| crystal | symmetry | method | elastic constant (C44) [GPa] |
|---|---|---|---|
| MgPdIn2Sc4 | R-3m | ML-r²SCAN | 30.0 |
| LaAl3Sn3 | R-3 | ML-r²SCAN | 24.5 |
| Ca3In8Ir4 | Pmc21 | ML-r²SCAN | 34.9 |
| Li15La2TiSn6Pt9 | Pnma | ML-r²SCAN | 42.8 |
| PIr7 | Fm-3m | ML-r²SCAN | 210.1 |
| Hf3SnC2 | P63/mmc | ML-r²SCAN | 118.8 |
| CuSn12 | Im-3 | ML-r²SCAN | 11.2 |
| Ta8SbS | P4mm | ML-r2SCAN+rVV10 | 30.3 |
| ScNi2ErO5 | Pbam | ML-r2SCAN+U | 76.9 |
| Ba5As5O14 | C2 | ML-r2SCAN+U | 20.5 |
| Zn4Zr3 | Immm | ML-r²SCAN | 64.1 |
| SrCuTiBi3O12 | R3c | ML-r²SCAN | 58.5 |
| Nb5Be3SrTe3O23 | Cm | ML-r²SCAN | 55.0 |
| AgYbBa2O6 | Fm-3m | ML-r²SCAN | 57.8 |
| PtPd6Ni2Ba9 | Cmmm | ML-r²SCAN | 14.4 |
| Hg7Ag2P8I6 | C2/m | ML-r2SCAN+rVV10 | 16.0 |